Machine-learning estimates, not calculations

The Ti_Zr-Li_i complex in baddeleyite (ZrO2) was studied in surrogate HSE06 (remark: shallow levels aren't counted), where its E(+2/+1) − E_VBM equals 0.31 eV.
Within surrogate HSE06, Re occupying one In site in the first coordination shell of the O interstitial in bixbyite In2O3 is found to have a complex binding energy for total charge +1 of 2.37 eV.
Chlorine in place of one oxygen atom next to an extra, interstitial oxygen atom in α-Al2O3 in R-3c was studied in estimated HSE06 (remark: shallow levels aren't counted), where its energy of the +1/-1 transition above the valence band top equals 3.68 eV.
Substitutional Ti on the Hf site with substitutional In on the Hf site as its nearest neighbour in Hf0.5Zr0.5O2 in hafnia's polar orthorhombic form, with Hf and Zr in alternate (001) planes was studied in ML-HSE06, where its binding energy, neutral complex from neutral partners equals 0.21 eV.
Fluorine in place of one sulfur atom paired with a Nb_Mo substitution in molybdenite (MoS2) in P63/mmc was studied in ML-HSE06, where its binding energy of the -1 complex equals 0.27 eV.
The Ta_La-Cu_i pair in hexagonal La2O3 was studied in estimated HSE06, where its binding energy (positive if they attract) (Ta_La(-2) + Cu_i(-1) → Ta_La–Cu_i(-3)) equals 0.8 eV.
A C_Ga substitution next to substitutional P on the Ga sublattice in β-Ga2O3 was studied in surrogate HSE06, where its association energy for C_Ga(+1) + P_Ga(0) → C_Ga–P_Ga(+1) equals 1.31 eV.
Within surrogate HSE06, Mo on the Zn site paired with Ti at a Zn site in sphalerite ZnSe is found to have a complex binding energy, Mo_Zn(0) + Ti_Zn(0) → Mo_Zn–Ti_Zn(0) of 0.27 eV.
The N interstitial with charge -3 in rhombohedral LaAlO3 was studied in estimated HSE06, where its hopping barrier for long-range diffusion equals 1.7 eV.
Mo on W's site next to Si on W's site in 2H-WSe2 in P63/mmc was studied in surrogate HSE06, where its fixed-charge binding energy (q = -1) equals -0.13 eV.
Within surrogate HSE06, an extra Be atom between lattice sites next to one S atom in place of a host N atom in wurtzite GaN (remark: shallow levels aren't counted) is found to have a +3/+1 charge-state transition energy above the VBM of 2.82 eV.
The Al-on-Si substitution with In at a site normally held by Si as its nearest neighbour in 4H-SiC was studied in estimated HSE06, where its binding energy (positive if they attract) (Fermi level at the valence band's top) equals 0.32 eV.
A nearest-neighbor pair of a K interstitial and substitutional Mg on the C sublattice in cubic diamond (C) was studied in estimated HSE06 (remark: shallow levels aren't counted), where its 0/-1 level relative to the VBM equals 2.42 eV.
Within ML-predicted HSE06, a complex of a C atom occupying a N site and C replacing a Si atom in β-Si3N4 is found to have a binding energy (positive if they attract) (between neutral defects) of 1.45 eV.
Within ML-HSE06, one Ge atom in place of a host Si atom and Ag substituting for Si side by side in silicon is found to have a binding energy of the neutral pair of 0.11 eV.
Within ML-predicted r2SCAN, the 0 state of mobile interstitial Co in ZnS (zinc-blende) is found to have a migration barrier of 0.44 eV.
Within surrogate HSE06, a gallium atom occupying an indium site next to lithium on the indium site in zinc-blende InP (remark: shallow levels aren't counted) is found to have a position of the 0/-1 level above the VBM of 0.17 eV.
The Li_Ge substitutional defect and a single Na interstitial side by side in rutile GeO2 was studied in ML-predicted HSE06, where its complex binding energy with E_F at the valence band's top equals 0.35 eV.
Within ML-HSE06, the nearest-neighbour pair of Be substituting for Ga and Be occupying one Ga site in zinc-blende GaP is found to have a binding energy (positive if they attract) (Be_Ga(-1) + Be_Ga(-1) → Be_Ga–Be_Ga(-2)) of -0.4 eV.
The 0 state of Cu on interstitial sites in Ge in Fd-3m (diamond-cubic) was studied in surrogate r2SCAN, where its activation energy for migration equals 0.11 eV.
A nearest-neighbor pair of substitutional Te on the O sublattice and substitutional O on the Sn sublattice in litharge-type SnO was studied in ML-estimated HSE06 (remark: shallow levels aren't counted), where its +1/0 ionization level above the VBM equals 0.12 eV.
Substitutional N on the As site with a single Hf atom replacing Al as its nearest neighbour in zinc-blende AlAs was studied in ML-HSE06, where its binding energy (positive if they attract) (Fermi level at the valence band's top) equals 0.32 eV.
Within ML-estimated HSE06, the Li interstitial adjacent to the N_O substitutional defect in sinoite (Si2N2O) is found to have a pair binding energy at total charge +1 of 0.15 eV.
A nearest-neighbor pair of Sn in place of one Si atom and Cl on the O site in hafnon (HfSiO4) was studied in surrogate HSE06, where its pair binding energy (Cl_O(+1) + Sn_Si(0) → Cl_O–Sn_Si(+1)) equals 0.31 eV.
Mg substituting for Al in the first coordination shell of one As atom in place of a host N atom in wurtzite AlN was studied in estimated HSE06 (remark: shallow levels aren't counted), where its position of the +3/+2 level above the VBM equals 0.66 eV.
The B_Zn-In_i complex in InGaZnO4 in P2/m (an ordered alloy) was studied in ML-estimated HSE06, where its association energy for B_Zn(+1) + In_i(+1) → B_Zn–In_i(+2) equals 1.35 eV.
Cu_Au–V_Au pair in Au (fcc) was studied in ML-estimated r2SCAN, where its kinetic barrier to long-range diffusion equals 0.68 eV.
Within ML-estimated HSE06, Be on the Hf site paired with Lu on the Hf site in polar orthorhombic HfO2 (remark: shallow levels aren't counted) is found to have a 0/-1 level relative to the VBM of 1.07 eV.
Within ML-HSE06, the C_O-W_Sn pair in rutile SnO2 (remark: shallow levels aren't counted) is found to have a ε(+1/0) measured down from the conduction band edge of 0.59 eV.
Within ML-estimated HSE06, a Li_i interstitial beside a Lu atom occupying a Zr site in ZrSiO4 in I41/amd is found to have a binding energy (positive if they attract) (Lu_Zr(0) + Li_i(+1) → Lu_Zr–Li_i(+1)) of 0.16 eV.
Substitutional Be on the Zn sublattice beside B in place of one Zn atom in ZnTe in F-43m was studied in surrogate HSE06, where its binding energy (attraction positive) for B_Zn(+1) + Be_Zn(0) → B_Zn–Be_Zn(+1) equals 0.05 eV.
A complex of aluminum at a gallium site and a gallium vacancy in zinc-blende GaAs was studied in ML-HSE06 (remark: shallow levels aren't counted), where its ε(-2/-3) − E_V equals 0.74 eV.